Im-3m Na(110) on P6422 TaSi2(0001), fit 2 | ML-r²SCAN+rVV10 (remark: this method failed a lab check) | work of separation 1.2 J/m²
Cs2Mg3W3Re2O20 [I41/a, No. 88] | ML-DFT-r2SCAN | formation energy -2.4 eV per atom
TiS2(0001) [P-3m1]/BeO(10-10) [P63mc] interface | ML-r²SCAN+rVV10 (remark: this method failed a lab check) | work of separation 0.4 J/m²
ScHfZr2 [R3m, No. 160] | ML-DFT-r2SCAN | plasma frequency 3.5 eV
non-crystalline Hf31.2Zr3.7Ga2.2O42.1N20.7 | ML-r²SCAN+rVV10 (remark: a learned potential made the glass) | density 9.3 g/cm³
LaPt2 on a N-terminated diamond(001) substrate | ML-DFT-r2SCAN | interface energy 2.9 J/m²
Cs4AgI3(211) surface [Im-3m, No. 229] | ML-DFT-r2SCAN | surface energy 0.1 J/m²
WIr on an InGaAs2(001) substrate | ML-DFT-r2SCAN | interface energy 1.3 J/m²
La2PI2 (2L) | ML-r²SCAN+rVV10 (remark: this method failed a lab check) | work of separation 0.21 J/m²
SiC(110) (zinc blende type)/W(110) interface | ML-r²SCAN+rVV10 (remark: this method failed a lab check) | work of separation 4.2 J/m²
Ra3Ga2O5F2 [I4/mmm, No. 139] | ML-DFT-r2SCAN (remark: without LO-TO splitting) | highest zone-center phonon 591 cm⁻¹
antimony selenide (Sb2Se3) [C2/m, No. 12], nitrogen replacing selenium, Δμ at the growth limit of lowest defect ΔH_f | ML-r²SCAN+rVV10 with HSE06 band edges (remark: further charges may be stable) | formation energy with Fermi level in mid gap 2.4 eV